Machine-learning estimates, not calculations

At the surrogate hybrid DFT (HSE06) level, the Al_Hf-Si_O associate in m-HfO2 (remark: shallow levels aren't counted) shows a charge-state transition level (2-/1-) referenced to the VBM of 3.81 eV.